Estimates only: a machine-learned model predicted what each named method would give, and no value below is a calculation or measurement. Some random noise has been added.

Applied to C on a host lattice site placed at the YNi-on-Si(001) interface (remark: an idealized interface), estimated r2SCAN gives the segregation energy (minimum dopant energy over interface sites minus its energy within the semiconductor) as -0.47 eV.
The short answer is that the estimated r2SCAN dopant segregation energy for a single Ti interstitial at the junction of Au and Ge(001) (remark: an idealized interface) is -3.1 eV.
Estimated segregation energy for an interface between VSi2 and Ge(110) containing substitutional Te (remark: an idealized interface) (estimated r2SCAN): -2.8 eV.
The estimated r2SCAN data give the dopant segregation energy (positive if the dopant prefers the semiconductor interior to every interface site) for interstitial vanadium at the interface of RuZn3 on Si(001) (remark: an idealized interface) as -2.4 eV.
Question: For Co (hcp) on Ge(110) with one Sc atom in an interstitial position at the interface (remark: an idealized interface), what is the interfacial segregation energy (energy at the preferred interface site, taking the semiconductor interior as zero) in estimated r2SCAN? Answer: -3.41 eV.
Next is an interface between Be5Au (relaxed from COD 1510596) and Si(001) containing the Al_i defect (remark: an idealized interface), where estimated r2SCAN puts the interface segregation energy at -2.80 eV.
The segregation energy obtained with estimated r2SCAN for an interface between Rh2Sb and Si(001) containing an interstitial Ni atom (remark: an idealized interface) is -1.3 eV.
At the estimated r2SCAN level, the interface segregation energy (referenced to the dopant inside the semiconductor, negative if the best interface site attracts it) for substitutional N on the Si site at the interface between C49-TiSi2 and SiGe(001) (remark: an idealized interface) is -3.6 eV.
Based on estimated r2SCAN, the interface segregation energy (lowest-energy interface site minus semiconductor bulk site) for the F interstitial at the interface of amorphous SiO1.22N0.52 on Si(001) (remark: an idealized interface; a learned potential made the glass) is estimated at -3.2 eV.
The segregation energy per dopant atom that estimated r2SCAN assigns to a single B atom replacing Si at the buried interface of AuZn (relaxed from COD 1510322)-covered Si(110) (remark: an idealized interface) is -0.36 eV.
Estimated r2SCAN | Se substituting for Si where AuZn meets Si(110) (remark: an idealized interface) | bulk-to-interface transfer energy (dopant energy at the best interface site minus that in the semiconductor) | -1.8 eV
With estimated r2SCAN, the segregation energy (negative when the best interface site is more stable than a site inside the semiconductor) for a substitutional Zn atom placed at the Ta2B (relaxed from COD 1511330)-on-Si(111) interface (remark: an idealized interface) is -1.7 eV.
